Estimates, from a fitted model

# ML-estimated highest Γ-point phonon frequency [meV]; ML-estimated thermal conductivity κ [W m⁻¹ K⁻¹]; ML-estimated Debye temperature θ_D [K]; ML-estimated volume per atom V₀ [Å³/atom]
Y$_2$B$_4$O$_9$ 160 9.2 750 9.7
LiBr0.1Cl0.9 29 2.04 380 17.7
LaCo0.093Ni0.837Sb2 25 10.1 260 24
LiInCl$_4$O$_{12}$ 140 1.39 250 14.6
Tm$_2$CuS$_4$ 44 1.78 260 21
Mn$_2$Ge 36 7.0 360 13.6
VFe$_{0.99}$Ru$_{0.11}$Sb 37 9.4 340 16.2
VAuO$_2$ [R$\bar{3}$m] 91 30.3 340 11.9
ZnS2H2 310 3.46 270 17.3
LaFeAs0.95P0.05O [P4/nmm] 57 3.62 320 17.7
F (fluorine) 140 2.33 160 15.2
MnPH$_3$O$_4$F [Pbca] 360 1.64 410 10.2
Mo$_{0.4}$W$_{0.6}$O$_2$ 92 13.0 500 11.0
Cs$_2$Hf$_{0.99}$Re$_{0.01}$Cl$_6$ 40 0.71 140 31
Cs$_3$SbSe$_4$ 30 0.56 110 40
TbOF [R$\bar{3}$m] 61 5.3 410 13.4
PtNCl 120 18.5 190 17.8
Sr$_3$Y$_6$Ni$_4$SeO$_{19}$ 94 2.45 450 12.4
CuNiO$_6$Se$_2$ 100 2.60 370 12.3
Ho$_4$SnO$_7$ 80 2.03 360 14.6
Sb$_2$Au$_3$H$_{18}$ 300 1.89 170 12.3
Rb$_2$LiInBr$_6$ 31 0.52 150 32
Li1.38Fe0.62OHSe 240 2.41 290 14.6
Na$_2$P$_2$S$_4$ 65 1.94 250 22
PCl5 [P63/mmc] 76 1.29 160 28
Na$_3$MnO$_3$ 80 2.65 430 13.2
PrScS2O 64 2.04 350 18.8
KSe2 32 0.86 160 31
VBMoO$_7$ 160 2.78 370 13.3
LaCaDyO$_4$ 77 1.88 410 15.0
NiSi$_3$SO$_{10}$ 160 4.03 550 12.5
Bi$_2$Sc$_4$S$_4$TeSe$_4$ 40 0.98 240 24